ML-r2SCAN predicts that SrSc3 (R-3m) has a density of 3.0 g/cm³.
ML-r²SCAN+U gives LaNbO4 (P2/c) a volume of 14 Å³ per atom.
ML-r2SCAN predicts that Sr4Mg3Ag (P4/mmm) has a reflectance (550 nm) of 53 %.
ML-HSE06+SOC gives Si0.25Ge0.75/Si0.21875Ge0.78125 on Si(001) a predicted first layer's gap of 0.6 eV.
ML-r2SCAN gives Sc2IrAg (Fm-3m) a plasmonic quality −ε1/ε2 at 633 nm of 0.2.
ML-r2SCAN predicts that FeThN2 (P4/mmm) has a net magnetic moment of 0.00 μB per atom.
ML-r2SCAN predicts that Y3AuSn3Al2 (P-62m) has a reflectance (450 nm) of 54 %.
ML-r²SCAN+rVV10 gives C14H15MgInBr4NO2 (P-1) a density of 2.3 g/cm³.
ML-r2SCAN predicts that BaCoRhP2 (Cmm2) has a reflectance (650 nm) of 45 %.
ML-r²SCAN with HSE06 band edges gives a Si_Al center in AlF3 (R-3c) (in the growth regime where the defect forms most readily) (remark: further charges may be stable) a formation energy with Fermi level at valence band top (charge 0) of 3.0 eV.
ML-r²SCAN+rVV10 predicts that Cmc21 Zn2PN3(100) on I-42d ZnCN2(110) has an interface dipole of -0.7 eV.
ML-r2SCAN gives Sc3CoPt2 (Cmmm) a states at Fermi level with spin-orbit coupling of 0.43 per eV per atom.